None of the values below was calculated or measured; each is a machine-learned estimate of what the named method would yield. Some random noise has been added.

With ML-DFT (r2SCAN), the relaxed work of separation (impurity left on the energetically preferred surface) for an interface holding boron at an areal density of 3.3 nm^-2 between Pd(111) and OsO2(110) (remark: not checked against measurements) is about 1.9 J/m2.
The ML-hybrid DFT (HSE06) number for the defect-pair binding energy (all species neutral, positive for attraction) of the Cu_W substitutional defect next to the carbon-on-Se substitution in monolayer WSe2 is 1.4 eV.
The table lists the ML-DFT (r2SCAN) segregation energy (final minus initial energy as the dopant leaves the semiconductor interior for the best interface site) for an interface between ScNiSi (relaxed from COD 1523283) and Si(001) containing an extra gold atom between lattice sites (remark: an idealized interface) as -2.45 eV.
The ML-hybrid DFT (HSE06) number for the E_b (energy released on pairing) for neutral pair from neutral constituents of the aluminum self-interstitial paired with platinum in an interstitial position in rhombohedral lanthanum aluminium oxide (R-3c) is 1.2 eV.
Our ML-hybrid DFT (HSE06) estimate of the interstitial trapping energy (energy before capture minus energy after, neutral charge states throughout) for interstitial oxygen held at a vacancy with four As on neighbouring lattice sites in diamond-cubic germanium is about 0.7 eV.
Question: For the Mo3Ge/Si(110) heterointerface hosting an extra ruthenium atom between lattice sites (remark: an idealized interface), what is the best-site segregation energy (interface minus semiconductor interior) in ML-DFT (r2SCAN)? Answer: -2.18 eV.
In the case of a layer of Rh(111) on a substrate of YF3(010) with 2.7e14 oxygen atoms per square centimetre sandwiched between them (remark: this method failed a lab check: a work of adhesion's change between two substrates), the relaxed work of separation (cost per unit area of detaching the film, with the impurity on the more favourable face) from ML-r²SCAN+rVV10 is about 0.51 J/m2.
Question: For Ag(001) on Al-terminated Ti2AlN(0001) with 2.2 atoms of silicon per square nanometre trapped beneath the film (remark: not checked against measurements), what is the relaxed film-substrate work of separation in ML-DFT (r2SCAN)? Answer: about 2.0 J/m2.
